Machine-learning estimates, not calculations

| Formula | Space group | Case | Theory | Remark | Result |
|---|---|---|---|---|---|
| GaN | P63mc | tungsten migration by the interstitial mechanism, wurtzite, charge +6 | ML-estimated HSE06 | - | energy barrier for diffusion (excluding formation) 2.14 eV |
| monoclinic HfO2 | - | N on O's site next to a vacancy of Hf | ML-HSE06 | - | binding energy (positive if they attract) (N_O(-1) + v_Hf(-1) → N_O–v_Hf(-2)) 2.39 eV |
| ZnTe | - | Mo in interstitial configuration with charge 0, zinc-blende | ML-predicted HSE06 | - | migration barrier 1.07 eV |
| zinc-blende CdTe | - | As substituting for Te with one Mo atom in place of a host Cd atom as its nearest neighbour | estimated HSE06 | shallow levels aren't counted | transition level below conduction band (0/-1) 0.4 eV |